According to ML-r2SCAN, BaCo2O3 in Immm has a conduction-band effective mass of 1.0 m0. At the ML-r2SCAN level, crystalline Au3Ti on Al2O3 (remark: a learned potential made the glass; this method failed a lab check) shows a metal gate effective work function of 4.5 eV.